Learned estimates of DFT results for real and hypothetical materials

compound & space group & functional & effective mass of electrons [m₀] \\
\hline
CsRbH2Br4 & I222 & ML-r2SCAN+rVV10 & 0.4 \\
C14H17N5OS2Zn & P-1 & ML-r2SCAN+rVV10 & 6 \\
C$_{10}$H$_8$CoN$_8$O$_2$ & P$\bar{1}$, triclinic & ML-r2SCAN+rVV10 & 12 \\
Ag2ZrV5Te8 & P-1 & ML-r2SCAN+rVV10 & 2.6 \\
Li$_3$GaP$_2$O$_8$ & P$\bar{1}$, triclinic & ML-r²SCAN & 0.6 \\
CeGaCu$_2$GeSe$_2$O$_4$ & P$\bar{1}$, triclinic & ML-r²SCAN & 0.5 \\
BaPO$_2$F & Cmcm, orthorhombic & ML-r²SCAN & 1.3 \\
Rb3AcU2O9 & P-3m1 & ML-r²SCAN & 23 \\
LiB$_3$O$_2$N$_2$ & P$\bar{4}$m2, tetragonal & ML-r²SCAN & 0.5 \\
BaTmCuS$_3$ & Ibca, orthorhombic & ML-r²SCAN & 0.5 \\
KTlSiS$_3$ & P$\bar{3}$1m, trigonal & ML-r2SCAN+rVV10 & 0.8 \\
Na2IrF6 & P-31m & ML-r²SCAN & 30 \\
ordered Ba$_{0.8}$Ca$_{0.2}$O & R$\bar{3}$m, rhombohedral & ML-r²SCAN & 0.6 \\
NaC$_2$O$_3$As$_2$H$_3$ & P$\bar{3}$m1, trigonal & ML-r²SCAN & 0.7 \\
CaHgPb$_4$S$_2$O$_{12}$ & P$\bar{1}$, triclinic & ML-r2SCAN+rVV10 & 0.9 \\
Pb$_{15}$BeZr$_{16}$O$_{48}$ & Imm2, orthorhombic & ML-r²SCAN & 0.7 \\